Estimated by a model fitted to DFT

Pnma MoGe2(100) on P63/mmc Ho(0001) by ML-predicted r²SCAN+rVV10 → work of separation (WoS) 3.37 J/m^2
I4/mmm Pt₂Si(112) grown on Pm-3m Pd₃Sn(100) by ML-predicted r²SCAN+rVV10 → work of separation (WoS) 3.33 J/m^2
Fm-3m AgBr(100) grown on I-42d CaGeN₂(001) by ML-predicted r²SCAN+rVV10 → work of separation (WoS) 0.93 J/m^2
Fm-3m Cu(111) grown on R-3m KYS₂(0001) by ML-predicted r²SCAN+rVV10 (remark: this method failed a lab check: work of separation) → work of separation (WoS) 0.34 J/m^2
R-3m NaInS₂(10-14) grown on I-42d CuInS₂(110) by ML-predicted r²SCAN+rVV10 → work of separation (WoS) 0.6 J/m^2
I4₁/amd Sn(101) grown on F-43m TaRuSb(110) by ML-predicted r²SCAN+rVV10 (remark: this method failed a lab check: work of separation) → work of separation (WoS) 2.17 J/m^2
Y(0001)/WSi₂(001) stack by ML-predicted r²SCAN+rVV10 (remark: this method has passed no lab check, and failed one on pairs that react) → interfacial cleavage energy 3.91 J/m^2
R-3 Mo3Te4(01-12) on I4/mmm Th2N2Te(101) by ML-predicted r²SCAN+rVV10 (remark: this method failed a lab check: work of separation) → work of separation (WoS) 0.61 J/m^2
Fm-3m LuS(100) grown on Fd-3m YRh₂(100) by ML-predicted r²SCAN+rVV10 → work of separation (WoS) 2.55 J/m^2
Im-3m Nb(110) grown on C2/m Nb₆C₅(110) by ML-predicted r²SCAN+rVV10 → work of separation (WoS) 4.79 J/m^2
Pm-3m NbRh₃(100) grown on Pnnm CrB₄(100) by ML-predicted r²SCAN+rVV10 → work of separation (WoS) 6 J/m^2
Pm-3m NbRh₃(100) grown on Pm-3m KZnF₃(100) by ML-predicted r²SCAN+rVV10 (remark: this method failed a lab check: work of separation) → work of separation (WoS) 1.75 J/m^2